| Crystal | Symmetry | Case | Method | Remark | Result |
|---|---|---|---|---|---|
| monoclinic MgZnSi$_2$O$_6$ | #15 | (1 1 0) surface | ML-r²SCAN | - | average surface stress (f$_{xx}$ + f$_{yy}$)/2 (positive in tension) 2.05 N/m |
| monoclinic ErS$_2$ | #14 | - | ML-r²SCAN | - | frequency of the highest phonon mode 404 cm-1 |
| orthorhombic Sr$_5$As$_2$O$_2$ | #46 | - | ML-r2SCAN + SOC | - | E$_g$ (r2SCAN+SOC) 1.53 eV |
| monoclinic As$_2$Se$_3$ | #14 | As vacancy, in the growth environment that most promotes this defect | ML-r2SCAN+rVV10 with HSE06 band edges | further charges may be stable | defect formation energy ΔH$_D$,q (q = +1, E$_F$ = E$_V$) 0.34 eV |
| Er (0001) on top of cubic ZnS (110) | - | - | ML-r2SCAN+rVV10 | - | minimum atom–atom distance between film and substrate 2.63 Å |
| orthorhombic YBi$_3$V$_4$O$_{16}$ | #21 | - | ML-r²SCAN | - | max. piezo charge constant d (shear mode) 3.7 pC/N |
| monoclinic Ta$_2$Nb$_3$Te$_4$ | #12 | - | ML-r2SCAN+rVV10 | - | bare Drude plasma energy 2.39 eV |
| tetragonal V$_5$Pd$_4$Pt | #123 | - | ML-r²SCAN | - | C33 308 GPa |